# Neural-network predictions for known or invented materials

When Na5IrO6 [C2/m, #12] is calculated with ML-r2SCAN, the volume is 11.6 Å³ per atom.

When BiSiTe3 [P-31m, #162] is calculated with ML-r²SCAN+rVV10 and r²SCAN, the dimensionless Fröhlich hole–phonon coupling constant is 0.79.